Na2PH (I4mm) by ML-r2SCAN -> E_coh per atom 2.38 eV/atom
Co10In6Al15Si9 (P-6m2) by ML-r2SCAN -> E_coh per atom 4.17 eV/atom
KAsBrF3 (Pbca) by ML-r2SCAN -> E_coh per atom 3.49 eV/atom
ordered YLiTe0.5S1.5 (Cm) by ML-r2SCAN+rVV10 -> E_coh per atom 4.90 eV/atom
ScLi3O2 (P-3m1) by ML-r2SCAN -> E_coh per atom 4.39 eV/atom
Mg12Os4Pr (Im-3) by ML-r2SCAN -> E_coh per atom 3.37 eV/atom
V16O7N17 (P1) by ML-r2SCAN -> E_coh per atom 5.91 eV/atom
SrLi2C3 (P-4n2) by ML-r2SCAN+rVV10 -> E_coh per atom 4.83 eV/atom
K3Cu3Ge3BS10 (R3m) by ML-r2SCAN -> E_coh per atom 3.78 eV/atom
CaY2Ir9 (R-3m) by ML-r2SCAN -> E_coh per atom 6.73 eV/atom
NaPWN4 (P21/m) by ML-r2SCAN -> E_coh per atom 5.13 eV/atom
Ti2TaIn3 (P2/m) by ML-r2SCAN -> E_coh per atom 4.23 eV/atom
Ac4ZrTi4Fe5Pd6 (P4/mmm) by ML-r2SCAN -> E_coh per atom 4.67 eV/atom
NpPSe4 (I4_1/acd) by ML-r2SCAN -> E_coh per atom 3.85 eV/atom
AuMn4Sn5 (P4/mmm) by ML-r2SCAN -> E_coh per atom 3.22 eV/atom
Ti14Cr (P4_2/mnm) by ML-r2SCAN -> E_coh per atom 4.56 eV/atom